Surrogate-model predictions

formula & system & functional & remark & result \\
\hline
rhombohedral LaAlO3 & 1NN complex of one In atom in place of a host La atom with Ba on the Al sublattice & ML-estimated HSE06 & shallow levels aren't counted & ε(+1/0) measured down from the conduction band edge 4.21 eV \\
polar orthorhombic HfO2 & B on Hf's site next to interstitial Cu & estimated HSE06 & shallow levels aren't counted & charge transition level (0/-2) below the conduction band minimum 1.19 eV \\